compound  symmetry  case  theory  ΔM_tot per vacancy [μB]
monoclinic C2H6O6P2Pu  P21/c  neutral vacancy on the P sublattice  ML-r2SCAN+rVV10  0.526
cubic O7Ti2Tl2  Fd-3m  neutral vacancy on the O sublattice  ML-DFT-r2SCAN  -0.002